Output of a DFT surrogate (not calculations):

compound & functional & remark & static dielectric constant \\
\hline
amorphous tin zirconium indium oxide (Sn$_{0.65}$Zr$_{0.21}$In$_{0.14}$O$_{1.93}$) & ML-r2SCAN & a learned potential made the glass & 16 \\
amorphous zirconium tantalum indium oxide (Zr$_{0.48}$Ta$_{0.34}$In$_{0.18}$O$_{2.08}$) & ML-r2SCAN & a learned potential made the glass & 21 \\
amorphous Co47Si38Pb15 oxide & ML-r2SCAN & a learned potential made the glass & 10 \\
amorphous tin aluminum zinc oxide (Sn$_{0.6}$Al$_{0.29}$Zn$_{0.11}$O$_{1.745}$) & ML-r2SCAN & a learned potential made the glass & 13 \\
amorphous aluminum silicon yttrium hafnium oxide (Al$_{0.4}$Si$_{0.25}$Y$_{0.24}$Hf$_{0.11}$O$_{1.68}$) & ML-r2SCAN & a learned potential made the glass & 10 \\
amorphous As-Te-Ge-S (24 at.% Te, 19 at.% Ge and 13 at.% S, balance As) & ML-r2SCAN & a learned potential made the glass & 17 \\
amorphous As-Se-Bi (31 at.% Se and 16 at.% Bi, balance As) & ML-r2SCAN & a learned potential made the glass & 20 \\
amorphous Se-Sb-Al (16 at.% Sb and 6 at.% Al, balance Se) & ML-r2SCAN & a learned potential made the glass & 15 \\